Estimated by a model fitted to DFT

Calculations on a Cr interstitial defect neighboring substitutional Ba on the Hf site in monoclinic hafnium oxide in P21/c with surrogate HSE06 (remark: shallow levels aren't counted) yield a transition level above valence band (-2/-3) of 5.35 eV.
With ML-predicted HSE06, we obtain for interstitial Re (Re_i) diffusion in zirconia in P21/c (monoclinic, q=+3) a migration barrier of 2.9 eV.
Calculations on a Mn interstitial defect neighboring substitutional Sb on the Si site in 3C-silicon carbide with estimated HSE06 (remark: shallow levels aren't counted) yield a transition level above valence band (+2/+1) of 1.22 eV.
Calculations on migration of the As_O–V_O pair in alumina in R-3c (corundum, q=+1) with ML-HSE06 yield a migration barrier of 3.07 eV.